Machine-learning estimates

With ML-HSE06, we obtain for BaAl2Se4 (space group Cmcm) an estimated band gap of 2.91 eV. With ML-r2SCAN, we obtain for ZnB5O7F3 (space group Pm) (remark: without LO-TO splitting) a highest zone-center phonon frequency of 1461 cm-1. Calculations on Ba(BrO3)2 (space group Pa-3) with ML-r2SCAN+rVV10 yield an estimated band gap of 4.92 eV. With ML-r2SCAN with hybrid band edges, we obtain for a-B0.5La0.5O0.91N0.39/4H-SiC (remark: a learned potential made the glass; this method failed a lab check) an electron barrier of 0.80 eV. Calculations on amorphous SiO2/HfO2 with an oxide layer of 75% B and 25% Li with ML-r2SCAN (remark: a learned potential made the glass; this method failed a lab check; the HfO2 is largely crystalline) yield a threshold shift of -0.582 V. With ML-r2SCAN+rVV10 with HSE06 band edges, we obtain for Rh(001) on SnO(001) (litharge structure) an electron barrier of 0.06 eV. With ML-r2SCAN, we obtain for Mn(ZnH4)2 (space group P-4n2) a shear modulus of 15.2 GPa. With ML-r2SCAN, we obtain for TaPtZn (space group P-62m) an estimated band gap of 0.00 eV.